Machine-learning estimates, not calculations

A vacant O site paired with Fe on the Hf sublattice at nearest-neighbour distance in monoclinic HfO2 was studied in ML-estimated HSE06, where its binding energy (attraction positive) for Fe_Hf(-2) + v_O(+2) → Fe_Hf–v_O(0) equals 1.95 eV. Within ML-HSE06, Al on Hf's site next to a vacancy of O in Hf0.5Zr0.5O2 in hafnia's polar orthorhombic form, with Hf and Zr in alternate (001) planes is found to have an energy released by the reaction Al_Hf(-1) + v_O(0) → Al_Hf–v_O(-1) of 0.21 eV. Within ML-predicted HSE06, a nearest-neighbor pair of interstitial Ni and substitutional Ge on the C sublattice in 4H-SiC is found to have a binding energy of the +2 complex of 0.5 eV. Sr substituting for Al next to an extra, interstitial Ni atom in sapphire (Al2O3) was studied in surrogate HSE06, where its charge-neutral pair binding energy equals 4.05 eV.